Surrogate-model predictions

* baddeleyite-type HfO2, defect pair of Be replacing Hf and Mg replacing Hf: ML-predicted hybrid DFT (HSE06) binding energy (positive if they attract) (Fermi level at the host's own trapped hole's level) 0.63 eV
* 4H-SiC, defect pair of antisite Si on the C sublattice and a vacant C site: ML-estimated hybrid DFT (HSE06) binding energy (positive if they attract) (Si_C(0) + v_C(0) → Si_C–v_C(0)) 1.21 eV